Surrogate-model predictions

Task: estimate the ML-estimated r2SCAN+rVV10 result for D03 Fe₃Al(110) covered by B2 VTc(110).
Answer: work per unit area to separate the interface into two free surfaces 5.82 J m⁻²

Task: estimate the ML-estimated r2SCAN+rVV10 result for trigonal CaMg₂N₂(0001) covered by orthorhombic Y₄C₅(100) (remark: this method failed a lab check: work of separation).
Answer: work per unit area to separate the interface into two free surfaces 1.04 J m⁻²

Task: estimate the ML-estimated r2SCAN+rVV10 result for P6/mmm MgB2(10-10) on P6/mmm ThIr5(11-21).
Answer: work per unit area to separate the interface into two free surfaces 5.03 J m⁻²

Task: estimate the ML-estimated r2SCAN+rVV10 result for F-43m BN(110) on Fm-3m Mg2Ge(111).
Answer: work per unit area to separate the interface into two free surfaces 0.79 J m⁻²

Q: What does ML-estimated r2SCAN+rVV10 give for cubic InP(110) covered by tetragonal Nd₂O₂Te(103)?
A: The work per unit area to separate the interface into two free surfaces is 0.69 J m⁻².

Q: What does ML-estimated r2SCAN+rVV10 give for orthorhombic ThSe₂(100) covered by β-Ag₂MoO₄(110)?
A: The work per unit area to separate the interface into two free surfaces is 1.55 J m⁻².

Q: What does ML-estimated r2SCAN+rVV10 give for Pnnm CrB4(001) on P-31m CaSb2O6(10-11) (remark: this method failed a lab check: work of separation)?
A: The work per unit area to separate the interface into two free surfaces is 2.31 J m⁻².

Task: estimate the ML-estimated r2SCAN+rVV10 result for hexagonal LaSeF(101̄0) covered by tetragonal V₈N(110) (remark: this method failed a lab check: work of separation).
Answer: work per unit area to separate the interface into two free surfaces 1.16 J m⁻²

Task: estimate the ML-estimated r2SCAN+rVV10 result for Fd-3m ScNi2(110) on I4/mmm ZrAl3(001).
Answer: work per unit area to separate the interface into two free surfaces 4.06 J m⁻²

Q: What does ML-estimated r2SCAN+rVV10 give for tetragonal Cu₂CdSnS₄(103) covered by cubic SrTl(110) (remark: this method failed a lab check: work of separation)?
A: The work per unit area to separate the interface into two free surfaces is 1.51 J m⁻².

Q: What does ML-estimated r2SCAN+rVV10 give for cubic PtAl(110) covered by α-Ga(111)?
A: The work per unit area to separate the interface into two free surfaces is 2.66 J m⁻².

Q: What does ML-estimated r2SCAN+rVV10 give for P-31m Ta2N(11-2-1) on Pnma GeSe(100) (remark: this method failed a lab check: work of separation)?
A: The work per unit area to separate the interface into two free surfaces is 2 J m⁻².

Task: estimate the ML-estimated r2SCAN+rVV10 result for Pt(001) on Mg-ended MgB2(0001) (aluminium diboride structure) (remark: this method has passed no lab check, and failed one on pairs that react).
Answer: reversible work per unit area to separate the interface into two free surfaces 4.84 J m⁻²

Q: What does ML-estimated r2SCAN+rVV10 give for fcc Co(110) covered by tetragonal WSi₂(001)?
A: The work per unit area to separate the interface into two free surfaces is 4.18 J m⁻².

Task: estimate the ML-estimated r2SCAN+rVV10 result for cubic SrF₂(110) covered by pyrochlore Gd₂Sn₂O₇(110).
Answer: work per unit area to separate the interface into two free surfaces 0.79 J m⁻²

Q: What does ML-estimated r2SCAN+rVV10 give for P4/mbm V3B2(201) on P63/mcm Sc5Si3(10-10)?
A: The work per unit area to separate the interface into two free surfaces is 4.17 J m⁻².

Q: What does ML-estimated r2SCAN+rVV10 give for Be(0001) on NiSi2(111) (fluorite structure) (remark: this method has passed no lab check, and failed one on pairs that react)?
A: The reversible work per unit area to separate the interface into two free surfaces is 2.1 J m⁻².

Task: estimate the ML-estimated r2SCAN+rVV10 result for tetragonal BaTiO₃(110) covered by tetragonal Sr₂TiO₄(001).
Answer: work per unit area to separate the interface into two free surfaces 0.81 J m⁻²

Q: What does ML-estimated r2SCAN+rVV10 give for tetragonal TiGa₃(001) covered by orthorhombic Ru₄Si₃(001)?
A: The work per unit area to separate the interface into two free surfaces is 3.77 J m⁻².

Task: estimate the ML-estimated r2SCAN+rVV10 result for orthorhombic Ag₂O₃(010) covered by trigonal NiTe₂(0001) (remark: this method failed a lab check: work of separation).
Answer: work per unit area to separate the interface into two free surfaces 2.59 J m⁻²

Task: estimate the ML-estimated r2SCAN+rVV10 result for tetragonal Hf₃Si₂(110) covered by fcc Ag(111).
Answer: work per unit area to separate the interface into two free surfaces 2.94 J m⁻²

Q: What does ML-estimated r2SCAN+rVV10 give for hexagonal PdTe(0001) covered by fcc Ag(111)?
A: The work per unit area to separate the interface into two free surfaces is 1.89 J m⁻².

Task: estimate the ML-estimated r2SCAN+rVV10 result for spinel Co₃O₄(110) covered by hexagonal VB₂(101̄1) (remark: this method failed a lab check: work of separation).
Answer: work per unit area to separate the interface into two free surfaces 2.62 J m⁻²

Task: estimate the ML-estimated r2SCAN+rVV10 result for trigonal La₂O₃(0001) covered by tetragonal ZrH₂(112) (remark: this method failed a lab check: work of separation).
Answer: work per unit area to separate the interface into two free surfaces 1.78 J m⁻²